# Learned estimates of DFT results for possibly hypothetical materials (not simulated directly)

We ran ML-r²SCAN+rVV10 on glassy Ti20.1Nb7.5Si2.9Bi1.9O67.6 (remark: a learned potential made the glass) and found that its energy of formation ΔEf is -3.06 eV atom⁻¹.

We ran ML-r2SCAN on amorphous Mg49Al41Mo10 (remark: a learned potential made the glass) and found that its energy of formation ΔEf is 0.03 eV atom⁻¹.